BaCo<sub>2</sub>Ga<sub>2</sub> in Amm2 | ML-DFT-r2SCAN | ΔH<sub>f</sub>: -0.2 eV per atom